ML-r2SCAN gives Ti4Mo2C3P3 (C2/c) an interband ε2 (1.25 eV) of 31.5.